BaRuIn4 (Pmma, no. 51) by ML-r2SCAN => plasma frequency 3.3 eV
Nb6W5Mn (Immm, no. 71) by ML-r2SCAN => plasma frequency 4.9 eV
Mg3Ti8ZnAu12 (P-1, no. 2) by ML-r2SCAN => plasma frequency 2.7 eV
Zr3ZnGa3 (Cmcm, no. 63) by ML-r2SCAN => plasma frequency 3.0 eV
Mg2CuGa3 (Pmm2, no. 25) by ML-r2SCAN => plasma frequency 7.5 eV
Hf4Ru5Ga (P4/mmm, no. 123) by ML-r2SCAN => plasma frequency 4.1 eV
GaZrAg4Zn2 (R-3m, no. 166) by ML-r2SCAN => plasma frequency 5.0 eV
GaZr4O8 (R-3m, no. 166) by ML-r²SCAN+rVV10 => plasma frequency 1.8 eV
Sr2Mg2Zn2GeRh (P21/m, no. 11) by ML-r2SCAN => plasma frequency 3.3 eV
YNbGe (I4/mmm, no. 139) by ML-r2SCAN => plasma frequency 3.4 eV
Sc4Hf (I4/m, no. 87) by ML-r2SCAN => plasma frequency 2.5 eV
Ca2Ga4SiIr2Ru (I4/mmm, no. 139) by ML-r2SCAN => plasma frequency 3.9 eV